Surrogate-model predictions

I-43d Cu15Si4(110) on Fd-3m NdPt2(110); ML-predicted r2SCAN+rVV10; work per unit area to separate the interface into two free surfaces 3.08 J/m²